Estimated by a model fitted to DFT

1. A-type La2O3, C–Be complex (C_O–Be_La): ML-DFT-HSE06 (remark: shallow levels aren't counted) (+/-) transition level above the valence band 3.53 eV
2. wurtzite GaN [P63mc], As on N's site next to Na on Ga's site: estimated DFT-HSE06 complex binding energy (neutral defects, energy cost of separating the pair) 1.5 eV
3. monoclinic HfO2 [P21/c, #14], Sn–Se complex (Sn_Hf–Se_O): estimated DFT-HSE06 complex binding energy (Se_O^{0} + Sn_Hf^{0} -> (Se_O-Sn_Hf)^{0}, energy cost of separating the pair) 0.61 eV
4. diamond-cubic Ge [Fd-3m, #227], defect pair of a substitutional vanadium impurity and a substitutional Mo impurity: ML-DFT-HSE06 complex binding energy (Mo_Ge^{+} + vanadium_Ge^{-} -> (Mo_Ge-vanadium_Ge)^{0}, energy cost of separating the pair) 0.9 eV